Machine-learning estimates, not calculations

According to estimated HSE06, an As_Zr substitution next to substitutional Be on the Zr sublattice in HfZrO4 (Pc) (an ordered alloy) (remark: shallow levels aren't counted) has a transition level above valence band (-1/-3) of 3.7 eV.
At the ML-estimated HSE06 level, F occupying one C site adjacent to Cl at a site normally held by Si in 4H-SiC (remark: shallow levels aren't counted) shows a transition level above valence band (+3/+2) of 0.57 eV.
At the estimated HSE06 level, La at a site normally held by B and Cr at an interstitial site on neighbouring sites in zinc-blende BAs (remark: shallow levels aren't counted) shows a ε(+1/0) referenced to the valence band edge of 1.19 eV.
At the ML-predicted HSE06 level, C on Ge's site next to In on Ge's site in quartz-type GeO2 (remark: shallow levels aren't counted) shows a ε(0/-1) − E_V of 1.76 eV.
At the surrogate HSE06 level, the Hf_Ti-C_i pair in anatase (TiO2) (remark: shallow levels aren't counted) shows a thermodynamic +1/0 level above the valence band of 3.45 eV.
At the ML-HSE06 level, substitutional Li on the Si sublattice beside a F_O substitution in alpha-quartz SiO2 (remark: shallow levels aren't counted) shows a +1/0 level relative to the VBM of 1.29 eV.
At the ML-predicted HSE06 level, interstitial Cl next to interstitial Na in diamond (C) (remark: shallow levels aren't counted) shows a +1/0 thermodynamic level (from VBM) of 3.25 eV.
According to ML-predicted HSE06, Br on the O site next to C replacing an O atom in baddeleyite-type HfO2 (remark: shallow levels aren't counted) has an energy of the +1/-1 transition above the valence band top of 3.02 eV.